Values estimated by a neural network

With ML-r²SCAN+rVV10, we obtain for Ba2Ni2BiAs [#187] an imaginary part of the relative permittivity at 633 nm of 9. With ML-r²SCAN, we obtain for Sr2Cu4GaSn3 [P-4m2] an imaginary part of the relative permittivity at 633 nm of 11. Calculations on TaAuS [#189] with ML-r²SCAN yield an imaginary part of the relative permittivity at 633 nm of 16. With ML-r²SCAN, we obtain for LaLuZnNiPd [#127] an imaginary part of the relative permittivity at 633 nm of 17. Calculations on Sr2NdO4 [#139] with ML-r²SCAN yield an imaginary part of the relative permittivity at 633 nm of 1. With ML-r²SCAN, we obtain for Ca3Cu8In3 [C2/m] an imaginary part of the relative permittivity at 633 nm of 13. Calculations on InAl3 [#194] with ML-r²SCAN yield an imaginary part of the relative permittivity at 633 nm of 20. Calculations on Y4GaN3 [#194] with ML-r²SCAN yield an imaginary part of the relative permittivity at 633 nm of 6. Calculations on Ca2SmGa6 [#191] with ML-r²SCAN yield an imaginary part of the relative permittivity at 633 nm of 15. With ML-r²SCAN, we obtain for YTa2Pt [#2] an imaginary part of the relative permittivity at 633 nm of 24. With ML-r²SCAN, we obtain for PrFe2Si2 [#139] an imaginary part of the relative permittivity at 633 nm of 15. Calculations on Sc4ZrNi [P4/mmm] with ML-r²SCAN yield an imaginary part of the relative permittivity at 633 nm of 12.